Estimated by a model fitted to DFT

compound	functional	remark	work of separation [J/m²]
P63/mmc Ru(10-11) on I4/mcm W5Si3(100)	surrogate r2SCAN+rVV10	-	3.91
Pt(110)/Bi2O2Te(103) stack	surrogate r2SCAN+rVV10	this method failed a lab check: work of separation	2.2
P42/mnm MoO2(001) on Pm-3n Mo3Si(100)	surrogate r2SCAN+rVV10	-	3.38
Pm-3m CuAu3(111) on I41/amd SrCu2O2(100)	surrogate r2SCAN+rVV10	this method failed a lab check: work of separation	1.33
P-3m1 HfSe2(0001) on R-3m CdCl2(0001)	surrogate r2SCAN+rVV10	-	0.22
interface between Al(111) and ilmenite-type ZnTiO3(0001)	surrogate r2SCAN+rVV10	this method failed a lab check: a work of adhesion's change between two substrates	1.07
Nb3S4(10-10)/YPt2(110) stack	surrogate r2SCAN+rVV10	-	2.04
ScSe(100)/AlSb(100) stack	surrogate r2SCAN+rVV10	this method failed a lab check: work of separation	0.94
NdHg(111)/Tc(0001) stack	surrogate r2SCAN+rVV10	-	3.01
P4/mbm V3B2(110) on F-43m CdS(110)	surrogate r2SCAN+rVV10	this method failed a lab check: work of separation	2.9
AlB2-type YSi2(11-20)/CdCN2(01-12) stack	surrogate r2SCAN+rVV10	this method failed a lab check: work of separation	0.91
Cmcm TaB(010) on I4/mmm Ba2ZrO4(001)	surrogate r2SCAN+rVV10	this method failed a lab check: work of separation	1.26
LaRh(010)/bcc W(100) stack	surrogate r2SCAN+rVV10	-	3.17
hexagonal NbN(10-10)/RbHoO2(0001) stack	surrogate r2SCAN+rVV10	this method failed a lab check: work of separation	0.58
tetragonal ZrO2(101)/Rb2PtS2(011) stack	surrogate r2SCAN+rVV10	-	0.58
monoclinic MoO2(10-1)/LiF(100) stack	surrogate r2SCAN+rVV10	this method failed a lab check: work of separation	0.23
Pnma MoGe2(001) on P63/m Nb3Te4(10-10)	surrogate r2SCAN+rVV10	-	1.64
Pm-3m FeNi3(111) on P-4m2 AlInAs2(100) [zincblende (110)]	surrogate r2SCAN+rVV10	this method failed a lab check: work of separation	2.22
Pt(100)/LaP(100) stack	surrogate r2SCAN+rVV10	this method failed a lab check: work of separation	3.23
P63/mmc Os(10-10) on P-3m1 SrMg2As2(10-11)	surrogate r2SCAN+rVV10	this method failed a lab check: work of separation	1.98
interface between Ir(001) and rock salt-type ZrN(001)	surrogate r2SCAN+rVV10	this method has passed no lab check, and failed one on pairs that react	4.05
HfMo2(100)/Cu2ZnSiTe4(001) stack	surrogate r2SCAN+rVV10	this method failed a lab check: work of separation	2.69
PtSb(10-10)/CdTe(110) stack	surrogate r2SCAN+rVV10	this method failed a lab check: work of separation	0.37
SrSn(010)/ZrSe2(0001) stack	surrogate r2SCAN+rVV10	this method failed a lab check: work of separation	1.07